Machine-learning estimates, not calculations

Within ML-HSE06, the Ni_Al-V_Al complex in wurtzite AlN (space group P63mc) is found to have a complex binding energy, Ni_Al(0) + v_Al(0) → Ni_Al–v_Al(0) of 0.66 eV.
A complex of a S dopant on an O site and interstitial vanadium in B4 zinc oxide was studied in ML-predicted HSE06, where its binding energy of the complex (p-type limit, E<sub>F</sub> = E<sub>v</sub>, energy released on pairing) equals -0.07 eV.
A Mo atom at an interstitial site beside a Ta atom occupying a Mo site in molybdenite (MoS2) (space group P63/mmc) was studied in ML-HSE06, where its binding energy (Fermi level at the valence band's top) equals 1.1 eV.
Within ML-HSE06, a Be_Ge substitution next to a V_O vacancy in rutile GeO2 (space group P42/mnm) is found to have a E_B (neutral) of 5.75 eV.
Within ML-predicted HSE06, the Zr_Zn-N_i complex in InGaZnO4 (space group P2/m) (an ordered alloy) is found to have a binding energy (positive if they attract) (Zr_Zn(+2) + N_i(-1) → Zr_Zn–N_i(+1)) of 1.53 eV.
Within ML-HSE06, N on O's site next to Si on O's site in o-HfO2 (space group Pca21) is found to have a binding energy for N_O(-1) + Si_O(0) → N_O–Si_O(-1) of 1 eV.
Within surrogate HSE06, the Se-on-O substitution directly beside the N_O substitutional defect in ZrSiO4 (space group I41/amd) is found to have a binding energy (positive if they attract) (N_O(+2) + Se_O(+2) → N_O–Se_O(+4)) of 1.06 eV.
The Ag_Ga substitutional defect and an empty Ga lattice site on neighbouring sites in monoclinic Ga2O3 was studied in estimated HSE06, where its binding energy with pair and constituents neutral equals 1.55 eV.
Within ML-estimated HSE06, the Na-on-Ca substitution immediately neighbouring substitutional W on the Ca site in fluorite CaF2 is found to have a binding energy of the neutral pair of 6.01 eV.
Within ML-estimated HSE06, the 1NN complex of one Sn atom in place of a host Si atom with a single O vacancy in Si2N2O (space group Cmc21) is found to have a E_B (neutral) of 1.88 eV.
One H atom in an interstitial position in the first coordination shell of substitutional Be on the Si site in diamond cubic Si (space group Fd-3m) was studied in surrogate HSE06, where its energy gain upon Be_Si(-2) + H_i(+1) → Be_Si–H_i(-1) equals 1.59 eV.
The O interstitial adjacent to Be on the Ga sublattice in zinc-blende GaAs (space group F-43m) was studied in ML-estimated HSE06, where its binding energy (Fermi level at the conduction band's bottom) equals 0.35 eV.